Estimated by a model fitted to DFT

estimated hybrid DFT (HSE06) run on silicon-I, (Mn_i + Fe_i) complex finished: E_bind (energy cost of separating the pair) for neutral pair from neutral constituents = 0.57 eV
surrogate DFT (r2SCAN) run on SiC (P63mc), S migration by the vacancy mechanism, 4H, on Si's site, paired with a vacancy of Si, charge +2 finished: migration barrier = 5.93 eV
ML-predicted hybrid DFT (HSE06) run on hexagonal boron nitride, (H_i + I_N) complex finished: E_bind (energy cost of separating the pair) for neutral pair from neutral constituents = 3.31 eV
ML-hybrid DFT (HSE06) run on alpha-quartz SiO2 (P3221), Sn on Si's site next to a vacancy of O finished: E_bind (energy cost of separating the pair) for (Sn_Si-Vac_O) (q = 0) from Sn_Si (q = 0) + Vac_O (q = 0) = 1.89 eV
surrogate hybrid DFT (HSE06) run on monoclinic ordered Hf0.5Zr0.5O2 (Pc, monoclinic), (Co_i + Ga_Hf) complex, compositionally ordered alloy finished: E_bind (energy cost of separating the pair) for (Ga_Hf-Co_i) (q = +2) from Ga_Hf (q = -1) + Co_i (q = +3) = 1.35 eV
ML-predicted hybrid DFT (HSE06) run on 2H-MoS2 (P63/mmc), B on Mo's site next to C on Mo's site (remark: shallow levels aren't counted) finished: E(2-/3-) - E_VBM = 0.9 eV
ML-hybrid DFT (HSE06) run on 2H-tungsten disulfide (P63/mmc, hexagonal), (O_i + Be_W) complex finished: E_bind (energy cost of separating the pair) for (Be_W-O_i) (q = -2) from Be_W (q = -2) + O_i (q = 0) = 0.67 eV
estimated DFT (r2SCAN) run on diamond-cubic carbon (Fd-3m, cubic), vacancy-assisted diffusion of substitutional Re on C sites, q = +2 finished: migration barrier = 7.59 eV
ML-predicted hybrid DFT (HSE06) run on β-Ga2O3 (C2/m), Te on O's site next to Zr on Ga's site (remark: shallow levels aren't counted) finished: E(5+/3+) - E_VBM = 0.64 eV
ML-hybrid DFT (HSE06) run on monoclinic zirconia, (Zn_Zr + Sr_Zr) complex finished: E_bind (energy cost of separating the pair) for (Sr_Zr-Zn_Zr) (q = -2) from Sr_Zr (q = 0) + Zn_Zr (q = -2) = 1.49 eV
ML-estimated DFT (r2SCAN) run on zinc blende boron arsenide (F-43m, cubic), interstitial La diffusion, q = +3 finished: migration barrier = 2.31 eV
estimated hybrid DFT (HSE06) run on baddeleyite-type hafnium oxide, (H_i + Ag_Hf) complex finished: E_bind (energy cost of separating the pair) for (Ag_Hf-H_i) (q = +1) from Ag_Hf (q = 0) + H_i (q = +1) = 0.54 eV
surrogate hybrid DFT (HSE06) run on zinc blende Si0.5Ge0.5, (Cu_i + Vac_Ge) complex, compositionally ordered alloy finished: E_bind (energy cost of separating the pair) for neutral pair from neutral constituents = 2.27 eV
ML-hybrid DFT (HSE06) run on zinc blende cadmium telluride (F-43m, cubic), interstitial N diffusion, q = +1 finished: migration barrier = 0.98 eV
ML-estimated DFT (r2SCAN) run on ZrN (Fm-3m), B migration by the vacancy mechanism, rock-salt, on Zr's site, paired with a vacancy of Zr finished: migration barrier = 3.11 eV
ML-hybrid DFT (HSE06) run on hexagonal lanthanum oxide, (Ti_La + Cl_O) complex finished: E_bind (energy cost of separating the pair) for (Cl_O-Ti_La) (q = +1) from Cl_O (q = +1) + Ti_La (q = 0) = 0.69 eV
ML-estimated hybrid DFT (HSE06) run on B4 zinc oxide, (Ta_Zn + Sn_Zn) complex (remark: shallow levels aren't counted) finished: E(2+/+) - E_VBM = 2.29 eV
ML-predicted hybrid DFT (HSE06) run on cubic indium oxide, (Te_O + Si_In) complex (remark: shallow levels aren't counted) finished: E_CBM - E(7+/5+) = 2.22 eV
surrogate hybrid DFT (HSE06) run on tetragonal zirconium silicate (I41/amd, tetragonal), (C_i + Nb_Si) complex (remark: shallow levels aren't counted) finished: E_CBM - E(-/2-) = 1.06 eV
estimated hybrid DFT (HSE06) run on zinc blende gallium arsenide (F-43m, cubic), vacancy-assisted diffusion of substitutional Na on Ga sites, q = -5 finished: migration barrier = 2.12 eV
ML-predicted hybrid DFT (HSE06) run on wurtzite gallium nitride (P63mc, hexagonal), (Fe_i + Li_Ga) complex (remark: shallow levels aren't counted) finished: E(+/0) - E_VBM = 1.3 eV
ML-predicted hybrid DFT (HSE06) run on monoclinic IGZO (P2/m, monoclinic), (Mn_Ga + Lu_In) complex, compositionally ordered alloy finished: E_bind (energy cost of separating the pair) for neutral pair from neutral constituents = 0.09 eV
ML-predicted hybrid DFT (HSE06) run on rutile germanium dioxide, (Fe_Ge + Fe_Ge) complex (remark: shallow levels aren't counted) finished: E(2+/+) - E_VBM = 0.37 eV
ML-hybrid DFT (HSE06) run on zinc blende ZnTe, (N_i + F_Te) complex finished: E_bind (energy cost of separating the pair) for (F_Te-N_i) (q = 0) from F_Te (q = +1) + N_i (q = -1) = 1.36 eV